Surrogate-model predictions

With surrogate r²SCAN+rVV10, we obtain for the Fm-3m Pt (110)/Im-3m Na (110) interface a work of separation of 2.24 J/m².